1L-PdSe2/Y(0001) interface | ML-r²SCAN+rVV10 with HSE06 band edges (remark: this method failed a lab check) | electron barrier: 1.12 eV
HfNi on top of Al2O3 | ML-r2SCAN (remark: a learned potential made the glass; this method failed a lab check) | effective work function: 3.76 eV
RaLaSiO3As (P212121) | ML-HSE06 | predicted band gap: 2.55 eV
a-SiO2/a-HfO2 (oxide layer: 50% Ge + 50% Mo) | ML-r2SCAN (remark: a learned potential made the glass; this method failed a lab check; the HfO2 is largely crystalline) | threshold shift: -0.189 V
Rb2VTe2Se (C2/m) | ML-r²SCAN+rVV10 | electron effective mass: 2.9 electron masses
Rb3GaF6 (P21/c), (001)-oriented surface, from the bulk band edges | ML-r2SCAN | ionization energy: 6.88 eV
Cs8ThIn2GaBi8 (P21/c) | ML-r2SCAN | formation energy: -0.57 eV per atom
P21/c BaO2H2(10-1) on Pm-3m Mg3NF3(100) | ML-r²SCAN+rVV10 with HSE06 band edges | valence offset (film less substrate): -1.58 eV